Nb<sub>12</sub>CaAu<sub>3</sub> (#47) / ML-r²SCAN / interband ε2 (1.5 eV): 41.3
CsNb<sub>4</sub>O<sub>5</sub>F (#123) / ML-r²SCAN / density: 6.40 g/cm³
LaCaCu10 (Pmmm) / ML-r²SCAN / volume: 15.2 Å³/atom
Sc<sub>8</sub>SeTe<sub>4</sub>S<sub>3</sub> (#166) / ML-r²SCAN / bulk over shear modulus: 1.66
CaIrGa<sub>4</sub> (#51) / ML-r²SCAN / resistivity times mean free path: 23.9 ×10⁻¹⁶ Ω m²
La2Rh4GeBi (P-3m1) / ML-r²SCAN / elastic constant (C33): 127 GPa
Sr<sub>2</sub>Lu<sub>2</sub>Se<sub>5</sub> (#57) / ML-r2SCAN+U / minimum lattice thermal conductivity: 0.502 W/(m K)
MoNi<sub>4</sub> contact on β-Ga<sub>2</sub>O<sub>3</sub>(001) / ML-r2SCAN with HSE06 band edges (remark: this method failed a lab check) / hole barrier: 3.44 eV
CuNi<sub>3</sub>AgS<sub>5</sub> (#1), Cu vacancy defect (Vac<sub>Cu</sub>) / ML-DD-RSH-CAM (remark: further charges may be stable) / transition level below conduction band (0/-1): 0.99 eV
Ca<sub>2</sub>HfWO<sub>6</sub> (#14) / ML-r2SCAN+U / vibrational free energy (600 K): -60 meV/atom
SrCa2MnBr8 (P2/m) / ML-r2SCAN+U+rVV10 / distance to the next conduction band of its spin: 0.06 eV
Zr<sub>2</sub>Ta<sub>4</sub>Ti<sub>2</sub>Co<sub>3</sub> (#147) / ML-r²SCAN / Young's modulus: 153 GPa